Estimates for ideal, clean interfaces

surrogate r2SCAN+rVV10 run on film of tetragonal TiAl (110) on cubic RbH (110) (remark: this method failed a lab check: work of separation) finished: interface separation energy = 0.89 J m-2